Estimated by a model fitted to DFT

Formula  Functional  Remark  Ideal work of separation (W_sep) [J/m²]
film of Ac2O3(0001) (P-3m1) on InSe(0001) (P-6m2)  ML-predicted r2SCAN+rVV10  -  0.8
film of TiGe2(111) (Fddd) on CaGa2As2(10-14) (R-3m)  ML-predicted r2SCAN+rVV10  this method failed a lab check: work of separation  0.9
film of HfN(100) (Fm-3m) on NaF(100) (Fm-3m)  ML-predicted r2SCAN+rVV10  this method failed a lab check: work of separation  1.5
film of ZrCoBi(110) (F-43m) on BiAlO3(11-20) (R3c)  ML-predicted r2SCAN+rVV10  -  2.4
film of TiIr3(100) (Pm-3m) on HfRu(100) (Pm-3m)  ML-predicted r2SCAN+rVV10  -  6
film of ZrRh3(100) (Pm-3m) on TiSb2(101) (I4/mcm)  ML-predicted r2SCAN+rVV10  -  3.9
film of ThO2(111) (Fm-3m) on Sr4P2O(001) (I4/mmm)  ML-predicted r2SCAN+rVV10  -  0.7
film of SnF4(001) (I4/mmm) on SrZn2P2(10-11) (P-3m1)  ML-predicted r2SCAN+rVV10  -  0.7